Surrogate-model predictions

anatase TiO2, Sc atom occupying a Ti site next to a Si_O substitution by ML-HSE06 → binding energy with pair and constituents neutral 2.38 eV
zinc-blende GaAs, O on As's site next to interstitial Li by ML-predicted HSE06 → neutral-state association energy 1.33 eV
wurtzite BeO, Fe interstitial and La at a site normally held by Be on neighbouring sites by surrogate HSE06 → binding energy (positive if they attract) (between neutral defects) 1.49 eV
rutile GeO2 in P42/mnm, Na at an interstitial site in the first coordination shell of the Cd_Ge substitutional defect by surrogate HSE06 → stabilization energy of the pair in Cd_Ge(-1) + Na_i(+1) → Cd_Ge–Na_i(0) 0.73 eV
β-Ga2O3, Al_Ga-N_O complex by ML-HSE06 → pair binding energy (Al_Ga(0) + N_O(-1) → Al_Ga–N_O(-1)) -0.24 eV
bixbyite Sc2O3, first-neighbour pair formed by a single Mn atom replacing Sc and the Ga-on-Sc substitution by surrogate HSE06 → binding energy (positive if they attract) (Ga_Sc(-2) + Mn_Sc(-2) → Ga_Sc–Mn_Sc(-4)) -0.56 eV
bixbyite In2O3, Fe on In's site next to Ge on In's site by surrogate HSE06 → reaction energy gain for Fe_In(0) + Ge_In(+1) → Fe_In–Ge_In(+1) 0.02 eV
α-Ge, complex of a Te atom occupying a Ge site and substitutional Te on the Ge sublattice by surrogate HSE06 → binding energy of the complex formed via Te_Ge(+2) + Te_Ge(+2) + 2 e⁻ → Te_Ge–Te_Ge(+2) -0.13 eV
rock-salt MgO, interstitial Li and substitutional P on the O site on neighbouring sites by ML-estimated HSE06 → binding energy (positive if they attract) (Fermi level at the conduction band's bottom) 0.76 eV
m-HfO2, O on Hf's site next to Zr on Hf's site by ML-predicted HSE06 → complex binding energy for total charge +1 0.11 eV
zinc-blende ZnS, Cl occupying one S site with the As-on-S substitution as its nearest neighbour by ML-predicted HSE06 → binding energy for E_F pinned at mid-gap 0.48 eV
α-Al2O3, Ag replacing an Al atom paired with Sn replacing an Al atom by estimated HSE06 → fixed-charge binding energy for Ag_Al(0) + Sn_Al(+1) → Ag_Al–Sn_Al(+1) 0.3 eV
wurtzite GaN in P63mc, W_Ga substitutional defect as a nearest neighbour of substitutional Al on the Ga site by ML-HSE06 → energy released by the reaction Al_Ga(0) + W_Ga(+1) → Al_Ga–W_Ga(+1) -0.03 eV
zircon-type ZrSiO4, Sb atom occupying a Zr site beside La on the Zr site by surrogate HSE06 → association energy for La_Zr(0) + Sb_Zr(+1) → La_Zr–Sb_Zr(+1) 0.16 eV
zinc-blende ZnTe, substitutional Mn on the Zn sublattice next to interstitial C by ML-predicted HSE06 → binding energy when E_F lies at the conduction band's bottom -0.36 eV
β-Si3N4, interstitial Fe beside P substituting for Si by ML-HSE06 → binding energy (positive if they attract) (P_Si(+1) + Fe_i(+1) → P_Si–Fe_i(+2)) -0.59 eV